PdBaC$_{2}$ (space group No. 76) was studied in ML-r²SCAN+rVV10, quasi-harmonic to first order, where its α$_{V}$/3 at 300 K (r2SCAN) equals 9 10⁻⁶/K.
Within ML-r²SCAN, quasi-harmonic to first order, AuGa$_{2}$InCa$_{3}$ (space group No. 129) is found to have an α$_{V}$/3 at 300 K (r2SCAN) of 18 10⁻⁶/K.
Within ML-DFT (r2SCAN), V4Bi2O9 (space group P-3c1) is found to have an α$_{V}$/3 at 300 K of 7 10⁻⁶/K.
Within ML-r²SCAN+rVV10, quasi-harmonic to first order, Bi$_{2}$ZnGeN$_{4}$ (space group No. 82) is found to have an α$_{V}$/3 at 300 K (r2SCAN) of 6 10⁻⁶/K.
Mg$_{24}$HPd$_{16}$C$_{3}$ (space group No. 227) was studied in ML-DFT (r2SCAN), where its α$_{V}$/3 at 300 K equals 13 10⁻⁶/K.
PdV$_{3}$C (space group No. 12) was studied in ML-DFT (r2SCAN), where its α$_{V}$/3 at 300 K equals 7 10⁻⁶/K.
Within ML-r²SCAN, quasi-harmonic to first order, Zr$_{8}$CoSi$_{20}$Ni$_{7}$ (space group No. 55) is found to have an α$_{V}$/3 at 300 K (r2SCAN) of 9 10⁻⁶/K.
Within ML-DFT (r2SCAN), Sc6MoO12 (space group R-3) is found to have an α$_{V}$/3 at 300 K of 8 10⁻⁶/K.
Within ML-r²SCAN, quasi-harmonic to first order, Ce2Sn2Hg (space group Cmmm) is found to have an α$_{V}$/3 at 300 K (r2SCAN) of 15 10⁻⁶/K.
SrLu$_{2}$S$_{4}$ (space group No. 227) was studied in ML-r²SCAN+rVV10, quasi-harmonic to first order, where its α$_{V}$/3 at 300 K (r2SCAN) equals 6 10⁻⁶/K.
Within ML-DFT (r2SCAN), SnTi$_{2}$Sc$_{2}$O$_{8}$ (space group No. 3) is found to have an α$_{V}$/3 at 300 K of 7 10⁻⁶/K.
CaGeAs$_{2}$ (space group No. 122) was studied in ML-DFT (r2SCAN), where its α$_{V}$/3 at 300 K equals 12 10⁻⁶/K.
Ti$_{2}$NiO$_{5}$ (space group No. 5) was studied in ML-DFT (r2SCAN), where its α$_{V}$/3 at 300 K equals 6 10⁻⁶/K.
Within ML-r²SCAN, quasi-harmonic to first order, Hf$_{4}$Y$_{3}$N$_{8}$ (space group No. 12) is found to have an α$_{V}$/3 at 300 K (r2SCAN) of 7 10⁻⁶/K.
Si5Co (space group C2/m) was studied in ML-r²SCAN, quasi-harmonic to first order, where its α$_{V}$/3 at 300 K (r2SCAN) equals 6 10⁻⁶/K.
cubic double perovskite strontium aluminum niobate was studied in ML-DFT (r2SCAN), where its α$_{V}$/3 at 300 K equals 8 10⁻⁶/K.
Si$_{8}$Ni$_{6}$AgPd (space group No. 139) was studied in ML-DFT (r2SCAN), where its α$_{V}$/3 at 300 K equals 11 10⁻⁶/K.
Sc2Mg3Ag4 (space group P-3m1) was studied in ML-r²SCAN, quasi-harmonic to first order, where its α$_{V}$/3 at 300 K (r2SCAN) equals 17 10⁻⁶/K.
GeSi$_{2}$ (space group No. 181) was studied in ML-DFT (r2SCAN), where its α$_{V}$/3 at 300 K equals 5 10⁻⁶/K.
Within ML-r²SCAN+rVV10, C$_{8}$H$_{6}$ClN$_{3}$O (space group No. 2) is found to have an α$_{V}$/3 at 300 K of 20 10⁻⁶/K.
Within ML-r²SCAN, quasi-harmonic to first order, W$_{4}$Ti$_{3}$B$_{8}$ (space group No. 44) is found to have an α$_{V}$/3 at 300 K (r2SCAN) of 5 10⁻⁶/K.
Within ML-DFT (r2SCAN), RuCa$_{3}$O$_{6}$ (space group No. 148) is found to have an α$_{V}$/3 at 300 K of 9 10⁻⁶/K.
Al$_{3}$Be$_{2}$Cu$_{5}$La$_{2}$ (space group No. 12) was studied in ML-r²SCAN, quasi-harmonic to first order, where its α$_{V}$/3 at 300 K (r2SCAN) equals 13 10⁻⁶/K.
BiCo (space group No. 221) was studied in ML-r²SCAN, quasi-harmonic to first order, where its α$_{V}$/3 at 300 K (r2SCAN) equals 20 10⁻⁶/K.